crystal, space group, system, method, remark, formation energy E_f of the defect with charge -1 for a Fermi level at the top of the valence band [eV]
Ag2Al2SeS3, #5, "v_Al, in the growth that favours it most", ML-r2SCAN with HSE06 band edges, further charges may be stable, 4.12
MgIn2SnAs4, #121, "Zn_Mg, in the growth that favours it most", ML-r2SCAN+rVV10 with HSE06 band edges, further charges may be stable, 2.02
Ca2CuTeO6, #14, "Te_O, in the growth that favours it most", ML-r2SCAN with HSE06 band edges, further charges may be stable, 8.09
Mg2Si2AsP3, C2, "C on P's site, in the growth that favours it most", ML-r2SCAN with HSE06 band edges, further charges may be stable, 3.01
strontium dicarbide (SrC2), #15, "Sr_i, in the growth that favours it most", ML-r2SCAN with HSE06 band edges, further charges may be stable, 7.39
scandium vanadate (ScVO4), #141, "F_O, in the growth that favours it most", ML-r2SCAN with HSE06 band edges, further charges may be stable, 6.07
Cu2ZnSiTe4, #121, "Al_Si, in the growth that favours it most", ML-r2SCAN+rVV10 with HSE06 band edges, further charges may be stable, 0.46
La2MgGeO6, R-3, "Ca on La's site, in the growth that favours it most", ML-r2SCAN with HSE06 band edges, further charges may be stable, 2.54